These calculated values have been blurred a little, so none is exact.

The approximate r²SCAN value of the charge-state transition level (-1/0) referenced to the VBM for a C interstitial complexed with a substitutional As dopant (C_i–As_Si) in diamond cubic Si is 0.63 eV.
Modelling an O interstitial complexed with a H interstitial (O_i–H_i) in ferroelectric orthorhombic HfO2 with approximate r²SCAN, one finds that the charge-state transition level (-3/-1) referenced to the VBM is 3.4 eV.
The approximate r²SCAN data give the charge-state transition level (-2/0) referenced to the VBM for a H interstitial complexed with Ti substituting for Hf (H_i–Ti_Hf) in hafnon (HfSiO4) as about 4.85 eV.
As for Sn substituting for Zn complexed with Sn substituting for Zn (Sn_Zn–Sn_Zn) in wurtzite ZnO (P63mc) (remark: at or just beyond a band edge in HSE06), the charge-state transition level (0/+2) referenced to the VBM with approximate HSE06 comes out at about 2.8 eV.
Q: What is the approximate r²SCAN charge-state transition level (0/+1) referenced to the VBM for a Na interstitial complexed with C substituting for O (Na_i–C_O) in alpha-quartz SiO2 (P3221) (remark: C_O–Na_i(+1) is lower with its parts further apart)? A: 2.4 eV.
Checked the approximate HSE06 charge-state transition level (-1/0) referenced to the VBM for La substituting for Hf complexed with C substituting for O (La_Hf–C_O) in polar orthorhombic HfO2 (Pca21) and got 3.7 eV.
Within approximate PBE0, the charge-state transition level (-2/0) referenced to the VBM for Ge substituting for Si complexed with C substituting for Si (Ge_Si–C_Si) in low quartz (SiO2) (remark: the host may rearrange around C_Si–Ge_Si(-2)) comes to 7.51 eV.
The predicted charge-state transition level (-1/0) referenced to the VBM for Al substituting for Ti (Al_Ti) in rutile TiO2 (remark: sensitive to the host's soft mode), using approximate HSE06, is -0.02 eV.
If you need the charge-state transition level (-1/0) referenced to the VBM for Cl substituting for Se (Cl_Se) in 2H-WSe2 (remark: at or just beyond a band edge in HSE06), approximate HSE06 gives 1.82 eV.
Within the approximate HSE06 approximation, the charge-state transition level (-1/0) referenced to the VBM for Hf substituting for Si complexed with Hf substituting for Si (Hf_Si–Hf_Si) in β-Si3N4 (P63/m) takes the value about 4.3 eV.
Evaluating the charge-state transition level (-2/-1) referenced to the VBM for a substitutional Mg dopant complexed with a substitutional Ge dopant (Mg_C–Ge_C) in cubic diamond (C) with approximate HSE06 gives about 5.11 eV.
